Values estimated by a neural network for materials that may not exist.

MgBr2·9H2O [C2/c] by ML-r2SCAN+rVV10 → electron band mass 0.45 mₑ
AsP2O6F2 [P-3] by ML-r2SCAN+rVV10 → electron band mass 6.0 mₑ
Tl2Ti2O5S2 [I4/mmm] by ML-r²SCAN → electron band mass 0.60 mₑ
Cs2RbCrBr6 [Fm-3m] by ML-r2SCAN+U+rVV10 → electron band mass 2.8 mₑ
Ba5NaP4H3 [P6_3/mcm] by ML-r²SCAN → electron band mass 0.87 mₑ
Al2SiO2N2 [P4_122] by ML-r2SCAN+rVV10 → electron band mass 0.43 mₑ
C16H11BrN2O2 [P-1] by ML-r2SCAN+rVV10 → electron band mass 6.8 mₑ
Ga7TeSe9 [P4/ncc] by ML-r2SCAN+rVV10 → electron band mass 0.53 mₑ
K2NbCl6 [P4/mnc] by ML-r2SCAN+rVV10 → electron band mass 2.8 mₑ
Sr3(BO3)2 [R-3c] by ML-r2SCAN+rVV10 → electron band mass 0.49 mₑ
AgGa2O2(NbO4) [C2/c] by ML-r²SCAN → electron band mass 1.34 mₑ
In2HfBr5Cl [I4mm] by ML-r2SCAN+rVV10 → electron band mass 1.25 mₑ
CaPbCl4 [I4cm] by ML-r2SCAN+rVV10 → electron band mass 0.87 mₑ
Na7Li7C12N4O3 [P-1] by ML-r2SCAN+rVV10 → electron band mass 1.35 mₑ
Gd8CuNi7Sb8 [F-43m] by ML-r2SCAN, without spin-orbit coupling, over all directions → electron band mass 0.76 mₑ
C10H10F4O2 [C2/c] by ML-r2SCAN+rVV10 → electron band mass 4.4 mₑ
CsK6Ra2Ta5O18 [P4/mmm] by ML-r²SCAN → electron band mass 0.50 mₑ
C6H6CaCl2N2O [Pc] by ML-r2SCAN+rVV10 → electron band mass 5.5 mₑ
KSbGeTe3 [P2_1] by ML-r2SCAN+rVV10 → electron band mass 0.33 mₑ
Tl4Ge10Se7S15 [C2/c] by ML-r2SCAN+rVV10, without spin-orbit coupling, over all directions → electron band mass 1.42 mₑ
Sr3CaMoBr8Cl3 [I4/mmm] by ML-r2SCAN+U+rVV10 → electron band mass 3.2 mₑ
Na5Li5HgBr2Cl10 [R3m] by ML-r2SCAN+rVV10 → electron band mass 0.64 mₑ
GaF3 [Fd-3m] by ML-r²SCAN → electron band mass 0.53 mₑ
La4Te3S4 [C2/m] by ML-r2SCAN+rVV10 → electron band mass 0.64 mₑ
Ba2Zn(BO3)2 [C2/m] by ML-r²SCAN → electron band mass 0.54 mₑ
CdBeSe2 [Pna21] by ML-r²SCAN → electron band mass 0.194 mₑ
Rb3Sc18AsS27 [P2_1/c] by ML-r²SCAN → electron band mass 1.35 mₑ
Cs2BaCaF6 [P-1] by ML-r²SCAN → electron band mass 0.50 mₑ
C16H19ClO3S [P-1] by ML-r2SCAN+rVV10 → electron band mass 8.5 mₑ
Li2Cd2BiSbBr6Cl6 [P312] by ML-r2SCAN+rVV10 → electron band mass 0.78 mₑ
AgPS4 [C2/c] by ML-r2SCAN+rVV10 → electron band mass 1.30 mₑ
ZnThN2 [P2_1/c] by ML-r2SCAN+rVV10 → electron band mass 0.69 mₑ